# ML estimates for known or invented materials

ML-r²SCAN+rVV10 shifted to the HSE06 gap run on triclinic K₃TlPt₂I₂Cl₆ [P1̄] finished: Δn at 589 nm = 0.39
ML-r²SCAN+U run on monoclinic Li₂NiP₂O₇ [P2₁] finished: conduction-band density-of-states effective mass = 24.0 m₀
ML-r2SCAN meta-GGA run on monoclinic ZnLa₂WO₇ [P2₁/c] finished: v_l = 5.24 km s⁻¹
ML-r²SCAN+U+rVV10 shifted to the HSE06 gap run on rhombohedral Cs₃NaMnCl₆ [R3̄c] finished: refractive index along the c axis at 589 nm = 1.67